Calculated results with some random noise added

Compound, System, Theory, Remark, Result
corundum (Al2O3), substitutional Ca on the Al sublattice next to a Zr_Al substitution, approximate HSE06, -, energy of the +2/+1 transition above the valence band top 0.06 eV
monoclinic Ga2O3, Li on Ga's site next to S on O's site, approximate HSE06, Li_Ga–S_O(+4) has rearranged away from the named sites, +4/+2 level relative to the VBM 2.05 eV